1. film of P6₃/m Si₃N₄(0001) on Pmn2₁ Cu₂ZnSiS₄(010): ML-r2SCAN+rVV10 with HSE06 band edges valence offset (film less substrate) -0.3 eV